| Compound | Theory | Remark | Formation energy relative to the pure elements [eV per atom] |
|---|---|---|---|
| TaAlOx glass (Ta:Al = 88:12) | ML-r2SCAN+rVV10 | a learned potential made the glass | -3.04 |